Surrogate-model predictions for possibly hypothetical materials (not calculations)

compound  space group  system  method  result
CePuSb12F36  P63mc  -  ML-r2SCAN+rVV10  modulus of rigidity (G) 13.0 GPa
Bi2SbSe3  P-3m1, No. 164  -  ML-r²SCAN  modulus of rigidity (G) 15.0 GPa
Sr2CaCu2HgO6  P4/mmm, No. 123  (110) face, from the bulk band edges  ML-HSE  VBM depth below vacuum 5.23 eV
Al3Te5  P-1, No. 2  -  ML-r2SCAN+rVV10  compression modulus 18.8 GPa